formula & space group & method & estimated band gap [eV] \\
\hline
Fe4 O23 Sb4 Sr8 & Imm2, orthorhombic & ML-HSE06 & 0.5 \\